Approximate values from a learned model for possibly hypothetical materials

compound; symmetry; case; method; remark; result
Y₃Ag₃TeS₈; #166; at a temperature of 300 K; ML-DFT-r2SCAN; -; isotopically pure lattice thermal conductivity 0.65 W/(m K)
film of Fm-3m TaC(100) on F-43m InP(110); -; -; ML-r2SCAN+rVV10 with HSE06 band edges; this method failed a lab check; electron barrier 0.45 eV
R-3m Ca2PI(10-14) on F-43m BeSe(100); -; -; ML-r2SCAN+rVV10 with HSE06 band edges; -; valence offset (film less substrate) 0.44 eV
Si₀.₇₅Ge₀.₂₅/Si₀.₆₅₆₂₅Ge₀.₃₄₃₇₅ on a (110) Ge substrate; -; -; ML-HSE06 + spin-orbit coupling; this method failed a lab check; electron barrier from the first layer into the second 0.06 eV
melt-quenched amorphous Zn-In-O (cation ratio Zn:In = 88:12); -; -; ML-DFT-r2SCAN; a learned potential made the glass; static dielectric constant 12.7
monoclinic lanthanum orthophosphate; -; (011) face, from the bulk band edges; ML-DFT-HSE06; -; ionization potential 8.38 eV
RbKSiS3; C2/m; -; ML-r2SCAN+rVV10; -; predicted band gap 3.27 eV
Ca2In2SiGeAu2Se8; P-1; -; ML-r2SCAN+rVV10; -; static dielectric constant 17.7